A fitted model's guesses

| Compound | Symmetry | System | Theory | Remark | Result |
|---|---|---|---|---|---|
| GaN channel with a GeO₁.₇₁N₀.₁₉ dielectric | - | - | ML-r²SCAN with hybrid band edges | a learned potential made the glass; this method failed a lab check | conduction band offset (Ge₁O₁.₇₁N₀.₁₉ minus GaN) 0.8 eV |
| SrP₂ | P2₁/c | carbon replacing phosphorus (CP) | ML-hybrid DFT (HSE06) | further charges may be stable | acceptor ionization energy (0/-1) 0.8 eV |
| Ni (001)–C49-type TiSi₂ (010) interface | - | - | ML-r²SCAN+rVV10 | this method failed a lab check | interface separation energy 4.4 J/m2 |
| Ce₂Fe₂In | P4/mbm | - | ML-DFT (r2SCAN) | - | estimated energy gap 0.0 eV |
| La₁₁Sm₂Sc₁₅O₄₂ | Ia-3d | - | ML-HSE06+D3 | - | static dielectric constant κ 23 |
| P6/mmm NbB2(10-11) on Fm-3m ThO2(111) | - | - | ML-r²SCAN+rVV10 with HSE06 band edges | this method failed a lab check | ΦBn 2.3 eV |
| K2Fe(SGa4)2·6H2O | P21/c | (001) surface, from the bulk band edges | ML-hybrid DFT (HSE06) | - | ionisation energy 4.8 eV |
| BaMg(CO3)2 | P21 | - | ML-hybrid DFT (HSE06) | - | ε_inf 2.6 |
| Hf₃MnAl₂Se | Fd-3m | single Al ↔ Mn site swap, charge: 0 | ML-DFT (r2SCAN) | - | swap energy ΔE_swap for two nearby atoms 0.8 eV |
| ScZr12Zn3 | P4/mmm | - | ML-r²SCAN+rVV10 | - | formation enthalpy -0.1 eV atom⁻¹ |
| amorphous zirconium tungsten oxide (Zr₀.₅W₀.₅O₂.₅) | - | - | ML-r²SCAN+rVV10 | a learned potential made the glass | gravimetric density 5.6 g/cm^3 |
| junction between InAlSb (18.75% In) and GaAsSb (81.25% Sb), coherently strained to (001)-oriented InAs₀.₈₇₅Sb₀.₁₂₅ | - | - | ML-HSE06 + SOC | this method failed a lab check | ΔEv (In₀.₁₈₇₅Al₀.₈₁₂₅Sb relative to GaAs₀.₁₈₇₅Sb₀.₈₁₂₅) -0.3 eV |
| AgMnPaS4 | Imma | Ag and Mn on each other's sites, charge: 0 | ML-DFT (r2SCAN) | - | swap energy ΔE_swap for two nearby atoms 0.1 eV |
| Cs8Li5Cu3Te8 | P-6m2 | - | ML-HSE06+D3 | - | estimated energy gap 1.9 eV |
| VSi | P2₁/m | (001) surface | ML-DFT (r2SCAN) | - | work function Φ 4.4 eV |
| Hf₂Ga₃ contact to GaN (0001) | - | - | ML-r²SCAN with HSE06 band edges | this method failed a lab check | ΦBn 0.3 eV |